Machine-learning estimates, not calculations

surrogate r2SCAN+rVV10 predicts that MgCu2-type YNi2(100) on top of orthorhombic Sr2Ge(100) (remark: this method failed a lab check: work of separation) has a work of separation (WoS) of 1.69 J/m^2.
surrogate r2SCAN+rVV10 predicts that hexagonal TaS2(0001) on top of orthorhombic SnS(100) (remark: this method failed a lab check: work of separation) has a work of separation (WoS) of 0.57 J/m^2.
surrogate r2SCAN+rVV10 predicts that hexagonal Mg(0001) on top of tetragonal ZnGa2Se4(100) (remark: this method failed a lab check: work of separation) has a work of separation (WoS) of 0.68 J/m^2.
surrogate r2SCAN+rVV10 gives tetragonal TiH2(112) on top of hexagonal HfB2(10-11) a work of separation (WoS) of 3.41 J/m^2.